Learned estimates of DFT results for materials that may not exist (not first-principles results):

With an ML model of a dielectric-dependent hybrid + SOC, we obtain for the LaAlO3–KTa0.25Sb0.75O3 heterointerface, coherently strained to (001)-oriented SrTiO3 (remark: this method failed a lab check) a hole barrier from the first layer into the second of 0.61 eV.
Calculations on cubic RuAl(110) on top of tetragonal BaO2(110) with ML-r2SCAN+rVV10 with HSE06 band edges (remark: this method failed a lab check) yield an electron barrier of 1.37 eV.
Calculations on Fe on Zn's site in ZnGa3ON3 in P1 with ML-HSE06 (remark: further charges may be stable) yield a transition level above valence band (+1/0) of 1.55 eV.
With ML-r2SCAN+rVV10, we obtain for monoclinic Pt3Si(110) grown on tetragonal SnO2(101) (remark: this method failed a lab check) a work of separation of 2.17 J/m².
Calculations on Pnma LaFeO3(110) on I-42d CdSnAs2(110) with ML-r2SCAN+rVV10 (remark: this method failed a lab check) yield a work of separation of 0.95 J/m².
With an ML model of a dielectric-dependent hybrid + SOC, we obtain for the KNbO3–CaZrO3 heterointerface, coherently strained to (001)-oriented LaInO3 (remark: this method failed a lab check) a hole barrier from the first layer into the second of 0.68 eV.
Calculations on trigonal AlCd2Mo2As2P3Se7 in No. 156 with ML-r2SCAN+rVV10 yield a shear modulus of 22.0 GPa.
With ML-HSE06, we obtain for orthorhombic BiGaS3 in No. 40 an electronic permittivity of 6.63.